Estimates from a network trained on simulations:

- Ta3N4 [I-43d], (111) surface: ML-r2SCAN work function 3.94 eV
- a-GaAs (atomic ratio Ga:As = 77:23): ML-r2SCAN+D3 (remark: a learned potential made the glass) ΔE_form -0.46 eV atom⁻¹
- I4Mg2Mn7 [I4/m], (312) surface: ML-r2SCAN+rVV10 γ_surf 0.34 J/m2
- Rb2ZnGe2O6 [C2221, No. 20], (310) surface: ML-r2SCAN ionization energy 5.18 eV
- Nb16Co9Ni6Ge16 [Immm], (001) surface: ML-r2SCAN work function 4.24 eV
- NiF2 (100)/Y3GaO6 (110) junction: ML-r2SCAN+rVV10 (remark: this method failed a lab check) work of separation per unit area 1.29 J/m2
- Ca2MgAg2 [P4/mbm, No. 127], neutral Ca vacancy defect (Vac_Ca), under calcium-rich conditions: ML-r2SCAN energy of formation 1.89 eV
- BiSbTe3 [Pnma, No. 62], (102) surface, from the bulk band edges: ML-HSE06 ionization energy 5.15 eV
- Mn5GaCo8Re6 [Cmmm, No. 65]: ML-r2SCAN estimated band gap 0.00 eV
- Ni [Fm-3m], dilute Pt solute: ML-r2SCAN E_sol relative to the pure solute element -0.13 eV
- interface of AlP0.1875Sb0.8125 with Al0.9375Ga0.0625Sb, pseudomorphic on In0.25Al0.75Sb(001): ML-HSE06+SOC (remark: this method failed a lab check) ΔE_c (Al0.9375Ga0.0625Sb relative to AlP0.1875Sb0.8125) 0.33 eV
- amorphous As59La21Y13Sc7 oxide: an ML model of a learned potential mass density (ρ) 4.53 g/cm3